MgPZrOx glass (Mg:P:Zr = 65:20:15) was studied in ML-DFT-r2SCAN (remark: a learned potential made the glass), where its static dielectric constant equals 10.7. the junction between Ba0.5Sr0.5HfO3 and NaSbO3 (substrate: GdScO3(001)) was studied in an ML model of a dielectric-dependent hybrid + SOC (remark: this method failed a lab check), where its electron barrier from the first layer into the second equals -3.24 eV. The Ge_Ga defect in Ga2GeSe (space group I-42d, no. 122) was studied in ML-DFT-HSE06 (remark: further charges may be stable), where its transition level above valence band (0/-1) equals 1.27 eV. A (10-10)-oriented surface of CdS (space group P6_3mc, no. 186) was studied in ML-DFT-PBEsol, where its ionization potential equals 6.06 eV. crystalline Ti3Hf on amorphous ZrO2 was studied in ML-DFT-r2SCAN (remark: a learned potential made the glass; this method failed a lab check), where its effective work function equals 3.55 eV. Within ML-DFT-r2SCAN, a (1 1 0)-oriented surface of OsSn4Ac2Li13O20 (space group I4_1/a, no. 88) is found to have a surface energy of 0.92 J/m². an Au (100) contact to Rh2S3 (100) was studied in ML-r²SCAN+rVV10 with HSE06 band edges (remark: this method failed a lab check), where its electron barrier equals 0.55 eV. The V_O defect in FeLaO3 (space group Pnma, no. 62) was studied in ML-r²SCAN with HSE06 band edges (remark: further charges may be stable), where its transition level above valence band (+1/0) equals 2.65 eV. Within ML-DFT-r2SCAN, BaSeO3 (space group Cc, no. 9) is found to have a hole mass of 3.2 m_e. Fm-3m CoO(100) on Pbcm TlF(100), fit 2 was studied in ML-r²SCAN+rVV10 with HSE06 band edges, where its valence offset (film less substrate) equals 1.42 eV. Al in dilute solid solution in Ru (space group P6_3/mmc, no. 194) was studied in ML-DFT-r2SCAN, where its heat of solution from its element equals -0.64 eV. Within ML-r²SCAN+rVV10, RbEr6CI12 (space group R-3) (remark: without LO-TO splitting) is found to have a top optical phonon of 323 cm⁻¹. A (1 1 4)-oriented surface of ZnPt7Si2 (space group I4/mmm, no. 139) was studied in ML-DFT-r2SCAN, where its work function equals 5.25 eV. The F_O defect in PdSeO3 (space group P2_1/m, no. 11) was studied in ML-DFT-HSE06 (remark: further charges may be stable), where its transition level above valence band (+1/0) equals 1.24 eV. Pt4Sn4NiGaIn3 (space group Pnma, no. 62) was studied in ML-DFT-r2SCAN, where its estimated band gap equals 0.00 eV. the TiAl (101)/LiGaO2 (010) interface was studied in ML-r²SCAN+rVV10 with HSE06 band edges, where its electron barrier equals 0.81 eV.